| crystal | symmetry | system | theory | result |
|---|---|---|---|---|
| Ba3YZn4 | Immm, no. 71 | - | ML-r²SCAN | fraction of incident sunlight absorbed by an opaque specimen 39.0 % |
| KLiB2C2 | P-6m2 | - | ML-r²SCAN | Young's modulus E 239 GPa |
| As3Cu13O11Ru5 | P4/nmm, no. 129 | - | ML-r²SCAN | optical reflectivity R at 633 nm 39.7 % |
| CaMgO4Sn | Pnma, no. 62 | - | ML-r²SCAN | zero-point vibrational energy 66.1 meV/atom |
| Ga2P4Si3Y6 | C2/c, no. 15 | - | ML-r²SCAN | density 4.52 g/cm3 |
| Mg2GeGa | Fm-3m | - | ML-r²SCAN | cohesive energy Ec 2.58 eV per atom |
| CuRu4Y2 | Amm2, no. 38 | - | ML-r²SCAN | TD 311 K |
| ordered In0.8Al0.2Sb | P1, no. 1 | neutral indium vacancy, In-rich growth conditions | ML-r²SCAN+rVV10 | unrelaxed formation energy E_f 3.17 eV |
| ZnTa2N4 | I-42d | - | ML-HSE | electronic polarizability αe 14.6 Å³ per formula unit |
| BiCaGdO6Pb | P-1, no. 2 | - | ML-HSE | estimated fundamental gap including spin–orbit effects 2.33 eV |
| O4RhTa | Pna21, no. 33 | - | ML-r²SCAN | maximum phonon wavenumber 825 cm^-1 |
| Cr2Cu2InPS8Sr | C2/c, no. 15 | - | ML-HSE | estimated lowest direct bandgap 1.80 eV |